Predictions of a model fitted to DFT for materials that may not exist (not calculations).

| Formula | Symmetry | Case | Method | Remark | Result |
|---|---|---|---|---|---|
| BaCa₃Pb₄N₈ | C222₁ | diffusion of interstitial calcium, ion charge: 2, path: the easiest | ML-r2SCAN on a learned potential's paths | - | migration barrier 0.79 eV |
| Sr₃As₁₄ | P2₁/c | tellurium at the arsenic position | ML-HSE | further charges may be stable | (0/1-) CTL above the VBM 1.46 eV |
| PbMnCl₆ | C2/c | - | ML-r2SCAN+U+rVV10 | - | electron effective mass m* 3.5 m0 |
| (113) Au₇Sn₅ surface | P1̄ | - | ML-r²SCAN | - | WF 4.49 eV |
| (102) ZnGa₄N₅ surface | I4̄ | - | ML-r²SCAN | - | WF 5.73 eV |
| crystalline Mo3Cr on amorphous HfO2 with 2 O/nm² between them | - | - | ML-r²SCAN | a learned potential made the glass; this method failed a lab check | gate electrode EWF 4.06 eV |
| hexagonal K₃P(0001)/cubic MgSe₂(110) heterojunction | - | - | ML-r2SCAN+rVV10 with HSE06 band edges | - | barrier height for holes going from K₃P to MgSe₂ 1.61 eV |
| Rb4Zr3Sc3Zn5N33 | C2/m | neutral N vacancy, N-rich | ML-r²SCAN | - | defect formation enthalpy ΔHf -0.04 eV |
| tetragonal BaMoO₄(001)/rhombohedral ZnPdF₆(0001) heterojunction | - | - | ML-r2SCAN+rVV10 with HSE06 band edges | - | barrier height for holes going from BaMoO₄ to ZnPdF₆ 1.94 eV |
| Ba₃RuP₃ | Cmce | - | ML-r²SCAN | - | plasma frequency 1.35 eV |
| olivine-type BeAl₂O₄(101)/tetragonal BaTiO₃(110) heterojunction | - | - | ML-r2SCAN+rVV10 with HSE06 band edges | - | barrier height for holes going from BeAl₂O₄ to BaTiO₃ -0.46 eV |
| Sr₂TiO₄(001) (K2NiF4 structure) with an Al₃Sc(111) overlayer | - | - | ML-r2SCAN+rVV10 with HSE06 band edges | - | electron Schottky barrier -0.09 eV |
| Ce₂Y₂Cr₂In₃N₉ | C2 | - | ML-r2SCANh | - | predicted E_gap 0.65 eV |
| Li₁₂Sb₃PSe₁₆ | P31m | neutral selenium vacancy, Se-rich | ML-r²SCAN | - | defect formation enthalpy ΔHf 0.66 eV |
| ScZn₇In₂Sn₂₈Ru₃₆ | P4/mmm | - | ML-r²SCAN | - | bulk modulus B 194 GPa |
| Sc₄FeIr₃ | I4/mmm | neutral iridium vacancy, Ir-rich | ML-r²SCAN | - | defect formation enthalpy ΔHf 2.08 eV |
| TiNi₂Ga deposited on GaN(0001) | - | - | ML-r²SCAN | - | specific interface energy γi 1.38 J m-2 |
| (010) Cu₂S surface | Cmc2₁ | - | ML-r²SCAN | - | surface energy 0.30 J m-2 |
| Mg₃BeAg₂Ge₇Se₉O₄ | I4̄ | - | ML-G0W0 with spin-orbit coupling | - | predicted E_gap 1.78 eV |
| glassy Ge₂₂Ga₁₄Ti₆₄ | - | - | ML-r²SCAN | a learned potential made the glass | low-frequency dielectric constant 17.5 |
| KHgAuS2 | P2/c | - | ML-r2SCAN+rVV10 | - | hole effective mass mp* 0.87 m0 |
| amorphous Nb62La15Ti12Si11 oxide | - | - | ML-r2SCAN+rVV10 | a learned potential made the glass | formation energy per atom (E_form) -3.06 eV per atom |
| amorphous SiO₂/HfO₂ with a mixed-oxide dipole layer (75% Tc, 25% Be) | - | - | ML-r²SCAN | a learned potential made the glass; this method failed a lab check; the HfO2 is largely crystalline | threshold voltage shift -0.149 V |
| La₄Ag₃Zn | Pmm2 | - | ML-r²SCAN | - | plasma frequency 2.88 eV |